Values estimated by a neural network for materials that may not exist:

At the ML-r²SCAN level, a (160) slab of V9S in No. 38 shows an electron work function of 4.03 eV.

At the ML-GGA-PBEsol level, a (105) slab of LuHf2N2 in No. 71 shows an electron work function of 3.10 eV.